Estimates, from a fitted model

Columns: ML-estimated energy gap [electron volts]; ML-estimated modulus of rigidity [GPa]
Lu0.995Ce0.005AsO4 = 5.76 64
LiAl(GeS3)2 = 3.37 19
Cs0.98Cl0.02Ta3Te2O12 = 3.88 44
K2In3CuTe6 = 1.23 11
Bi2Zn0.01Hg0.99S4 = 1.30 15
RbYTe5S3 = 1.07 14
Ba0.4Ca0.6SeO3 [P21/m, #11] = 4.85 25
BaYGe4N7 = 3.46 79
CsZr0.2W1.8O6 = 3.40 37
Cs2SnI3Cl3 [Fm-3m] = 1.99 5.3
Na2MgGeS2.21Se1.79 = 2.99 16
InGaNiO4 = 2.94 68
FePSe4 = 1.26 15
Ca4Ge2Sb2S3O8 = 3.11 27
Sc2P3N7 [P-421m] = 3.86 110
Te0.75Se0.25 = 0.66 15